Values estimated by a neural network for known or invented materials (not simulated directly)

Crystal  Theory  Remark  Static dielectric constant
amorphous Ta64Sr36 oxynitride with 14% N  ML-DFT-r2SCAN  a learned potential made the glass  16.0